ML estimates for known or invented materials (not calculations):

| Formula | Symmetry | System | Method | Remark | Result |
|---|---|---|---|---|---|
| (404̄1)-oriented ZrTa₆ surface | R3̄, No. 148 | - | ML-DFT (r2SCAN) | - | WF 3.95 eV |
| I41/amd ScVO4(101) on P21 Te2O5(001) | - | - | ML-r²SCAN+rVV10 with HSE06 band edges | - | barrier height for holes going from the film to the substrate 0.24 eV |
| Rh(001) on Li2SiO3(100) (lithium metasilicate structure) | - | - | ML-r²SCAN+rVV10 with HSE06 band edges | - | Schottky barrier to the conduction band 3.35 eV |
| MgZn11Ga | P-3 | - | ML-DFT (r2SCAN) | - | plasma frequency ωp 6.75 eV |
| V₂WOs | Fm3̄m, No. 225 | W–Os antisite pair, charge: 0 | ML-DFT (r2SCAN) | - | close anti-site pair energy 0.11 eV |
| ScNiMg | P-62m | - | ML-DFT (r2SCAN) | - | plasma frequency ωp 3.68 eV |
| amorphous Ti88Hf12 oxynitride with 50% N | - | - | ML-DFT (r2SCAN) | a learned potential made the glass | DC dielectric constant 35.4 |
| I4/mmm SrO2(001) on Fm-3m Mg2Si(111) | - | - | ML-r²SCAN+rVV10 | this method failed a lab check | work of interfacial separation 2.33 J/m² |
| Al₀.₃₇₅Ga₀.₆₂₅As₀.₆₂₅P₀.₃₇₅–In₀.₅Al₀.₅As₀.₇₅P₀.₂₅ heterointerface on In₀.₅Al₀.₅As(001) | - | - | ML-HSE06 + spin-orbit coupling | this method failed a lab check | barrier height for electrons going from the first layer to the second layer 0.03 eV |
| La8Mn3Al3Co2 | R-3m | - | ML-DFT (r2SCAN) | - | incompressibility 45.0 GPa |
| NbS3 | P-1 | As on S's site | ML-r²SCAN+rVV10 with HSE06 band edges | further charges may be stable | (0/+) defect level above the top of the valence band 0.50 eV |
| La₀.₆Mg₀.₄O₀.₇₉N₀.₃₄–4H-SiC interface | - | - | ML-r²SCAN with hybrid band edges | a learned potential made the glass; this method failed a lab check | CBO (insulator relative to the semiconductor) -0.41 eV |